Machine-learning estimates, not calculations

- LuPd(100) (Pm-3m) on top of MgBr2(0001) (P-3m1): ML-predicted r2SCAN+rVV10 (remark: this method failed a lab check: work of separation) work of separation per unit area 0.32 J/m²
- Ir3Si(110) (I4/mcm) on top of ZrTe3(001) (P2_1/m): ML-predicted r2SCAN+rVV10 work of separation per unit area 2.04 J/m²
- IrO2(101) (P4_2/mnm) on top of HfW2(111) (Fd-3m): ML-predicted r2SCAN+rVV10 work of separation per unit area 6.15 J/m²
- rutile-type RuO2(110) with a Sb(0001) overlayer: ML-predicted r2SCAN+rVV10 (remark: this method has passed no lab check, and failed one on pairs that react) interface separation energy 1.03 J/m²
- Pnma BaCl2(001) on I4/m Ga2Te5(100): ML-predicted r2SCAN+rVV10 work of separation per unit area 0.24 J/m²
- P4/mmm TiAlN2(001) [rock salt (100)] on P4/mmm CoPt(001): ML-predicted r2SCAN+rVV10 work of separation per unit area 3.13 J/m²
- Fddd Ag2SO4(011) on F-43m YPtSb(110): ML-predicted r2SCAN+rVV10 work of separation per unit area 1.64 J/m²
- Ac(111) (Fm-3m) on top of Ta3B2(111) (P4/mbm): ML-predicted r2SCAN+rVV10 work of separation per unit area 3 J/m²